Estimated by a model fitted to DFT

compound & functional & remark & result \\
\hline
CsCl-type TbMg(100)/tetragonal Ta$_2$Si(211) & ML-r²SCAN+rVV10 & - & work of separation (WoS) 3.06 J/m2 \\
B2 YbIn(111)/cubic PtSn$_2$(111) & ML-r²SCAN+rVV10 & - & work of separation (WoS) 1.67 J/m2 \\
R-3c Ga2O3(0001) on P6322 BaAl2O4(0001) & ML-r²SCAN+rVV10 & - & work of separation (WoS) 2.3 J/m2 \\
SiO$_2$(110) (I$\bar{4}$2d)/orthorhombic GeAsSe(001) & ML-r²SCAN+rVV10 & - & work of separation (WoS) 0.14 J/m2 \\
P63/mmc Dy(10-11) on P21/c LaVO4(010) & ML-r²SCAN+rVV10 & this method failed a lab check: work of separation & work of separation (WoS) 2.22 J/m2 \\
CrB-type TaB(001)/tetragonal CuAl$_2$(110) & ML-r²SCAN+rVV10 & - & work of separation (WoS) 4.21 J/m2 \\
P63/mmc Mo2GaC(0001) on R-3m PtTe(0001) & ML-r²SCAN+rVV10 & - & work of separation (WoS) 2.53 J/m2 \\
cubic ZrRh$_3$(110)/orthorhombic Sr$_3$Sn$_2$O$_7$(100) & ML-r²SCAN+rVV10 & this method failed a lab check: work of separation & work of separation (WoS) 1.25 J/m2 \\
orthorhombic ZrSi(001)/hexagonal SrAg$_5$(11$\bar{2}$1) & ML-r²SCAN+rVV10 & - & work of separation (WoS) 2.03 J/m2 \\
Si-terminated caesium chloride-structured RuSi(111)/Tl(0001) interface & ML-r²SCAN+rVV10 & this method has passed no lab check, and failed one on pairs that react & interfacial cleavage energy 1.34 J/m2 \\
FeB-type ZrGe(010)/orthorhombic GeS(001) & ML-r²SCAN+rVV10 & this method failed a lab check: work of separation & work of separation (WoS) 1.15 J/m2 \\
hexagonal PtSb(10$\bar{1}$0)/tetragonal MoSi$_2$(101) & ML-r²SCAN+rVV10 & - & work of separation (WoS) 2.14 J/m2 \\